Estimates from a network trained on simulations for materials that may not exist (not first-principles results)

* monoclinic HfTe₃(001) contact to tetragonal AlInP₂(001) [zincblende (100)]: ML-r²SCAN+rVV10 with HSE06 band edges (remark: this method failed a lab check) Schottky barrier height for holes 0.19 eV
* La₂RuC₄ (space group No. 72): ML-DFT (r2SCAN) cell volume per atom 15.8 Å3/atom
* Pd₆Au₂Zn (space group No. 12): ML-DFT (r2SCAN) v_t 1.85 km s⁻¹
* Th₂PuO₆ (space group No. 164): ML-DFT (r2SCAN) energy difference from the first conduction band to the next with the same spin 0.21 eV
* Sn4Te3S (space group Cmmm): ML-r²SCAN+rVV10 absorption cross section per particle volume (C_abs/V) for a small sphere immersed in water, 700 to 1350 nm 1.81 μm²/μm³
* HfCo₃Ge₂ (space group No. 194): ML-DFT (r2SCAN) interconnect figure of merit ρλ 21.0 ×10⁻¹⁶ Ω m²
* Ge6PtZn (space group Fm-3m): ML-DFT (r2SCAN) lowest bulk plasmon energy 16.6 eV
* Rh₂Ir (space group No. 140): ML-DFT (r2SCAN) vibrational free energy at 200 K 8.2 meV atom⁻¹
* interface between Pd(111) and rock salt-structured HfN(001): ML-r²SCAN+rVV10 interfacial distance 2.30 Å
* HgMg₇S₈ (space group No. 6): ML-r²SCAN+rVV10 cohesive energy (E_coh) 3.81 eV atom⁻¹
* SrPd₈Ga₄ (space group No. 139): ML-DFT (r2SCAN) bare Drude plasma energy 4.40 eV
* Hf2Ta6Nb3V24Ni (space group P3m1): ML-DFT (r2SCAN) mean imaginary part of the interband dielectric function from 800 to 2500 nm 54.2
* C₁₈H₁₉IO₂ (space group No. 4): ML-r²SCAN + spin-orbit coupling band gap E_g including spin-orbit coupling (r2SCAN) 3.32 eV
* MgCrSiBN (space group No. 99): ML-DFT (r2SCAN) bulk modulus (K) 167 GPa
* Sn(100) on OsO2(110) (rutile structure): ML-r²SCAN+rVV10 (remark: this method failed a lab check) interfacial work of adhesion (bounded above by 2γ of the metal) 1.20 J/m^2
* ScOCl (space group R-3m): ML-r²SCAN+rVV10 highest long-wavelength LO phonon frequency ω_LO 653 cm^-1